amorphous Mg37Al28Si19Ta16 oxide | ML-hybrid DFT (HSE06) (remark: a learned potential made the glass) | estimated gap with tail states 5.2 eV
amorphous Si81Ti10Al9 oxide | ML-hybrid DFT (HSE06) (remark: a learned potential made the glass) | estimated gap with tail states 4.9 eV